{"compound": "Ag1 Ca14 Y1", "space_group": "P4/mmm, No. 123", "method": "ML-DFT (r2SCAN)", "ε″(633 nm)": 4.5}